Approximate values from a learned model (not calculations).

cubic LiCl (100)/rhombohedral YOF (0001) stack by ML-r2SCAN+rVV10 with HSE06 band edges → valence band offset of LiCl with respect to YOF 0.03 eV
cubic BaS (100)/orthorhombic OsAs2 (101) stack by ML-r2SCAN+rVV10 with HSE06 band edges → valence band offset of BaS with respect to OsAs2 -1.49 eV